Calculated results with some random noise added

monoclinic HfO2, 1NN complex of one Ta atom in place of a host Hf atom with S on the O sublattice
functional: approximate HSE06
remark: some electrons of S_O–Ta_Hf(-2) may be the host's own; a level of S_O–Ta_Hf may be missing
pair binding energy at total charge -2: 0.07 eV

4H-SiC (P63mc), substitutional Sc on the Si site paired with the V_C defect at nearest-neighbour distance
functional: approximate HSE06
binding energy in the neutral charge state: 3.78 eV

hexagonal GaN, Zn on the Ga sublattice and Mg on the Ga sublattice on neighbouring sites
functional: approximate HSE06
binding energy (positive if they attract) (Mg_Ga(-1) + Zn_Ga(-1) → Mg_Ga–Zn_Ga(-2)): -0.36 eV

α-quartz SiO2 (P3221), C on O's site next to interstitial Cu
functional: approximate HSE06
energy lowering upon pairing, C_O(+1) + Cu_i(+1) → C_O–Cu_i(+2): 0.13 eV